Predictions of a model fitted to DFT for real and hypothetical materials:

ML-r²SCAN gives hexagonal Ni2ScZr2Hf3 in P63mc, No. 186 a resistivity at 300 K of 160 μΩ cm.
ML-r2SCAN+rVV10 with HSE06 band edges gives Cr(110) on YAlO3(010) (orthorhombic perovskite structure) an electron barrier of 3.4 eV.
ML-r2SCAN+rVV10 with HSE06 band edges gives a cubic CdSe (100)/KNdS2 (0001) heterostructure (remark: 4f levels left out) a valence offset (film less substrate) of 0.6 eV.
ML-r²SCAN gives tetragonal Ag2Se in I4/m, No. 87 a mean linear thermal expansion at 300 K of 19 ppm/K.
ML-r²SCAN predicts that KRb3Sn2P4 in P2/m has an electron effective mass of 0.3 m_e.
ML-r2SCAN with HSE06 band edges gives Cl on O's site in ZnSb2O4 in P42/mbc (remark: further charges may be stable) a transition level above valence band (0/-1) of 3.3 eV.
ML-HSE06 with spin–orbit coupling gives the CdSe1−xTex (x = 0.875)–Hg0.125Zn0.375Cd0.5Te heterointerface on a (001) In0.875Ga0.125Sb substrate (remark: this method failed a lab check) an electron barrier from the first layer into the second of 0.1 eV.
ML-r2SCAN+rVV10 predicts that amorphous W62Zr38 oxide (remark: a learned potential made the glass) has a formation energy of -2.7 eV/atom.
ML-r²SCAN gives ScGa2 on SiGe(001) an interface energy of 0.6 J/m².
ML-r²SCAN gives monoclinic CuLu2B4O10 in P21/c, No. 14 (at 300 kelvin) an isotopically pure lattice thermal conductivity of 8 W/(m K).
ML-r²SCAN predicts that InGaP2 (110) covered by YSn3 has an interface energy of 0.1 J/m².
ML-r²SCAN gives rhombohedral Cu9Ca2Ba in R-3m, No. 166 a formation energy of 0.0 eV/atom.
ML-r²SCAN predicts that the (001) surface plane of tetragonal AlGa26NbTi8SnO5 in I4mm, No. 107 has an adsorption energy of F by r2SCAN of -0.6 eV.
ML-r²SCAN predicts that the (0001) surface plane of trigonal BaS2O6F2 in P-3m1, No. 164 (from the bulk band edges) has an ionization potential of 7.6 eV.
ML-r²SCAN gives RbH2PO2 in Pnma an estimated band gap of 5.9 eV.
ML-r2SCAN+rVV10 predicts that the (110) surface plane of cubic PdLi2O in F-43m, No. 216 has a surface energy of 1.0 J/m2.
ML-HSE06 on a learned potential's paths predicts that migration of the O vacancy in monoclinic Bi2CaO4 in P21/m, No. 11 (ion charge: -2, path: the easiest) has a migration barrier of 0.5 eV.
ML-r²SCAN gives the (321) surface plane of cubic AgSr15Te16 in Im-3m, No. 229 a surface energy of 0.5 J/m2.
ML-r²SCAN predicts that Ti in Au at 400 K has a free energy of segregation to grain boundaries of -0.1 eV.
ML-r2SCAN with HSE06 band edges gives a La atom occupying a Ca lattice site in orthorhombic Ga2CaS4 in Fddd, No. 70 (growth conditions most conducive to defect formation) (remark: further charges may be stable) a formation energy with Fermi level in mid gap of -0.1 eV.
ML-r²SCAN gives the (101) surface of MnPdCr in Pnma a surface energy of 1.7 J/m2.
ML-r2SCAN+rVV10 gives the (1-11) surface plane of triclinic CdSb2F12 in P-1, No. 2 a surface energy of 0.3 J/m2.
ML-r²SCAN predicts that CaZnPH in P3m1 has a hole mass of 0.5 m_e.
ML-r²SCAN predicts that the (210) surface plane of cubic ordered HgTe0.875S0.125 in F-43m, No. 216 has a surface energy of 0.2 J/m2.